Estimates for ideal, clean interfaces

According to estimated r²SCAN+rVV10, tetragonal Na₂HgO₂(001) on hexagonal WSe₂(0001) has a work per unit area to separate the interface into two free surfaces of 0.3 J m⁻².
According to estimated r²SCAN+rVV10, tetragonal MoO₂(100) on tetragonal BiOBr(001) (remark: this method failed a lab check: work of separation) has a work per unit area to separate the interface into two free surfaces of 0.2 J m⁻².
At the estimated r²SCAN+rVV10 level, tetragonal CuAl₂(110) on tetragonal CoSn₂(101) shows a work per unit area to separate the interface into two free surfaces of 1.7 J m⁻².
According to estimated r²SCAN+rVV10, fcc Au(100) on orthorhombic CaCl₂(010) (remark: this method failed a lab check: work of separation) has a work per unit area to separate the interface into two free surfaces of 0.5 J m⁻².
At the estimated r²SCAN+rVV10 level, cubic FeS₂(100) on scheelite-type SrZnF₄(001) shows a work per unit area to separate the interface into two free surfaces of 1.2 J m⁻².
At the estimated r²SCAN+rVV10 level, hexagonal WC(11-20) on orthorhombic PtGe₂(010) shows a work per unit area to separate the interface into two free surfaces of 3 J m⁻².
At the estimated r²SCAN+rVV10 level, rhombohedral NaLuS₂(0001) on rhombohedral RbHoO₂(10-14) shows a work per unit area to separate the interface into two free surfaces of 0.7 J m⁻².
According to estimated r²SCAN+rVV10, cubic Co₂MnSi(111) on cubic ZrRu(100) has a work per unit area to separate the interface into two free surfaces of 4.7 J m⁻².
According to estimated r²SCAN+rVV10, Na(110)/Al-ended AlB₂(0001) (remark: this method has passed no lab check, and failed one on pairs that react) has a reversible work per unit area to separate the interface into two free surfaces of 1 J m⁻².
At the estimated r²SCAN+rVV10 level, trigonal La₂O₃(0001) on PuBr3-type DyCl₃(021) shows a work per unit area to separate the interface into two free surfaces of 0.5 J m⁻².
At the estimated r²SCAN+rVV10 level, hexagonal Sr(10-11) on fcc Ag(100) shows a work per unit area to separate the interface into two free surfaces of 1.6 J m⁻².
At the estimated r²SCAN+rVV10 level, hexagonal NbN(10-10) on cubic Mo₃Ge(110) shows a work per unit area to separate the interface into two free surfaces of 3.5 J m⁻².